a-Co76P14Ba10 by ML-r2SCAN (remark: a learned potential made the glass) => density 7.17 g/cc
amorphous Hf76B15Sr9 oxide by ML-r2SCAN with HSE06's shift (remark: a learned potential made the glass; this method failed a lab check) => predicted Tauc optical gap 5.60 eV
β-NaFeO2-type LiGaO2 (100) covered by Cd (0001) by ML-r2SCAN+rVV10 (remark: this method failed a lab check) => separation work 1.18 J m⁻²
Sc2SrS2 (I4/mmm) by ML-PBEsol => compression modulus 52 GPa
NiCa2As2 (100) (Cmc2_1) by ML-RPBE => RPBE adsorption energy of S -1.54 eV
Lu3Zn4Ag2Ge2Ru4 (11-20) (P31m) by ML-r2SCAN => work function 4.10 eV
InN (0001)A/hexagonal BN (0001) junction by ML-r2SCAN+rVV10 with HSE06 band edges => Ev(film) - Ev(substrate) 0.33 eV
fluorite-type NiSi2 (110) covered by Ir (111) by ML-r2SCAN+rVV10 (remark: this method failed a lab check) => separation work 4.36 J m⁻²